Surrogate-model predictions (not simulated directly)

formula	space group	system	theory	ionization potential [eV]
In$_{2}$RaP$_{2}$(10$\bar{1}$) slab	#11	from the bulk band edges	ML-r2SCAN+rVV10	3.48
Ru$_{2}$SeS$_{3}$(001) slab	#4	from the bulk band edges	ML-HSE06	5.83
Hf$_{2}$MnBaO$_{7}$(101) slab	#87	from the bulk band edges	ML-HSE06	6.44
Ra2EuVZnO7	C2	(001) surface, from the bulk band edges	ML-r2SCAN	3.86
Hg$_{3}$Te$_{3}$SO$_{12}$(101) slab	#2	from the bulk band edges	ML-HSE06	7.45
CdZn$_{3}$Ca$_{9}$Sr$_{3}$S$_{16}$(111) slab	#215	from the bulk band edges	ML-HSE06	5.49
Mn5H2F8	C2/m	(001) surface, from the bulk band edges	ML-HSE06	6.39
CaO$_{2}$(001) slab	#139	from the bulk band edges	ML-r2SCAN	5.64
NiSrF$_{4}$(110) slab	#36	from the bulk band edges	ML-r2SCAN+U	6.71
CuCd$_{2}$O$_{3}$(010) slab	#71	from the bulk band edges	ML-HSE06	5.48
VSrNaGeO$_{6}$(100) slab	#63	from the bulk band edges	ML-r2SCAN	6.97
K$_{6}$Sb$_{3}$IrF$_{18}$(110) slab	#198	from the bulk band edges	ML-r2SCAN	5.50
Tl$_{2}$Ba$_{3}$O$_{6}$(103) slab	#139	from the bulk band edges	ML-r2SCAN	3.79
Ca2TaN3	C2/m	(10-1) surface, from the bulk band edges	ML-r2SCAN	3.38
Mg$_{3}$Sr$_{2}$O$_{5}$(010) slab	#47	from the bulk band edges	ML-r2SCAN	4.20
SnMgN$_{2}$(100) slab	#33	from the bulk band edges	ML-HSE06	5.96
β-HfB$_{2}$O$_{5}$(010) slab	-	from the bulk band edges	ML-HSE06	8.91
SnAl$_{2}$O$_{4}$(110) slab	#40	from the bulk band edges	ML-r2SCAN	6.77
Sr2MnSi2S7	P-421m	(100) surface, from the bulk band edges	ML-r2SCAN+U	6.28
Y2Mg2O5	P21/m	(001) surface, from the bulk band edges	ML-r2SCAN	5.94
SnS	Cmcm	(011) surface, from the bulk band edges	ML-HSE06	5.03
C13H14Cl2B2Zn	P21/m	(001) surface, from the bulk band edges	ML-r2SCAN+rVV10	6.32
Fr4ScZn2In3Se10	C2/c	(13-1) surface, from the bulk band edges	ML-HSE06	5.32
MgSO$_{4}$·4H$_{2}$O(010) slab	#1	from the bulk band edges	ML-HSE06	8.05